# Surrogate-model predictions for materials that may not exist (not simulated directly)

* glassy SiZrBCaOx (Si:Zr:B:Ca = 42:34:13:11): ML-r2SCAN+rVV10 (remark: a learned potential made the glass) mass density (ρ) 3.41 g/cm³